Estimates, from a fitted model

ML-estimated κ_L [W/(m K)]
Hg3InAsSe3, 0.382
SnS0.6Te0.4, 0.71
YbZn2Bi2 (P-3m1, no. 164), 2.15
Ca2YbN2, 6.2
AlAsSe (R-3m, no. 166), 6.5
Ca5In2P6, 2.33
AgBiPS4, 0.73
FeTe3, 3.04